Machine-learning estimates, not calculations

{"compound": "β-silicon nitride", "system": "C_{Si}-Ca_{Si}", "method": "ML-HSE06", "remark": "shallow levels aren't counted", "trap level Et − Ev (-1/-2) [eV]": 2.19}
{"compound": "wurtzite aluminum nitride", "space_group": "P63mc", "system": "C_{N}-Be_{i}", "method": "ML-HSE06", "binding energy of the complex ((C_{N}-Be_{i})′ from C_{N}′ + Be_{i}^{×}, positive if bound) [eV]": 0.35}
{"compound": "2H-WSe2", "space_group": "P63/mmc", "system": "Li on W's site next to interstitial Ni", "method": "estimated HSE06", "binding energy of the complex ((Li_{W}-Ni_{i})′′′ from Li_{W}′′′ + Ni_{i}^{×}, positive if bound) [eV]": 1.5}
{"compound": "ferroelectric orthorhombic hafnium oxide", "system": "As_{O}-Na_{Hf}", "method": "ML-estimated HSE06", "binding energy of the complex (neutral pair from neutral constituents, positive if bound) [eV]": 5.61}
{"compound": "zincblende indium phosphide", "system": "Ni interstitial migration, doubly positive", "method": "ML-estimated r²SCAN", "migration barrier [eV]": 0.9}
{"compound": "diamond (carbon)", "system": "Bi_{C}-S_{C}", "method": "estimated HSE06", "binding energy of the complex (Fermi level at the valence band maximum, positive if bound) [eV]": -2.74}
{"compound": "zircon-type hafnium silicate", "system": "migration of the As_{O}–V_{O} pair, singly negative", "method": "ML-estimated r²SCAN", "migration barrier [eV]": 3.93}
{"compound": "2H-MoS2", "space_group": "P63/mmc", "system": "C on S's site next to Zr on Mo's site", "method": "estimated HSE06", "binding energy of the complex (Fermi level at the conduction band minimum, positive if bound) [eV]": -0.81}
{"compound": "bixbyite indium oxide", "system": "I_{O}-I_{O}", "method": "ML-estimated HSE06", "remark": "shallow levels aren't counted", "trap level Et − Ev (+6/+4) [eV]": 0.1}
{"compound": "bixbyite yttrium oxide", "system": "migration of the P_{O}–V_{O} pair, triply positive", "method": "estimated HSE06", "migration barrier [eV]": 1.94}
{"compound": "alpha-alumina", "system": "Be_{Al}-Se_{O}", "method": "ML-predicted HSE06", "remark": "shallow levels aren't counted", "trap level Et − Ev (+3/+2) [eV]": 1.08}
{"compound": "hexagonal gallium nitride", "system": "Ge_{Ga}-P_{Ga}", "method": "ML-HSE06", "binding energy of the complex ((Ge_{Ga}-P_{Ga})^{•••} from Ge_{Ga}^{•} + P_{Ga}^{••}, positive if bound) [eV]": -0.94}